Predictions of a model fitted to DFT:

Q: What does ML-HSEsol give for Hg₁₅Mg₈S₈Se₁₆Sn (P1)?
A: The formation energy is -0.6 eV per atom.

Q: What does ML-r2SCAN+rVV10 give for CuTe₄Ti (C2/c)?
A: The formation energy is -0.4 eV per atom.